monolayer ZrNCl supported on Pt3Sn(111)
functional: ML-r2SCAN+rVV10
unrelaxed separation energy per unit area: 0.32 J/m²

monoclinic MgCuSiAgTeSe3 (Cm)
functional: ML-r2SCAN
Tr(κL)/3 of the isotopically pure material at 300 K (BTE, r2SCAN functional): 1.29 W/m·K

BaWO4(001) (scheelite type)–Cr(110) interface
functional: ML-r2SCAN+rVV10 with HSE06 band edges
Ec − EF at the interface: 1.50 eV

Ca3RuCu2 (Pnma)
functional: ML-r2SCAN, quasi-harmonic to first order
direction-averaged linear expansion coefficient αL(300 K) computed with the r2SCAN functional: 14.9 ppm/K

amorphous In60Ga20Sn20 oxide
functional: ML-r2SCAN+rVV10
remark: a learned potential made the glass
material density: 6.56 g/cm3

hcp Er, dilute Ru impurity
functional: ML-r2SCAN
impurity solution energy relative to its pure element: 0.22 eV

4H-SiC/a-Al0.9Zr0.1O1.55 interface
functional: ML-r2SCAN with hybrid band edges
remark: a learned potential made the glass; this method failed a lab check
electron barrier height: 1.16 eV

cubic BaF2(111) grown on hexagonal CrSi2(10-10)
functional: ML-r2SCAN+rVV10 with HSE06 band edges
VBM of the film relative to the substrate: -6.08 eV

(111)-oriented tetragonal HfInZn2 surface (P4/mmm)
functional: ML-r2SCAN
r2SCAN-calculated adsorption energy E_ads for CO: -1.92 eV

orthorhombic CoAl2BO6 (Pnma)
functional: ML-r2SCAN+U
shear modulus G: 173 GPa

(101)-oriented orthorhombic Pd3AlGe2 surface (Pnma)
functional: ML-r2SCAN
work function: 4.66 eV

triclinic Ce2BeSi5As4P8 (P-1), Se_As center
functional: ML-DD-RSH-CAM
remark: further charges may be stable
(+/0) CTL above the VBM: 1.05 eV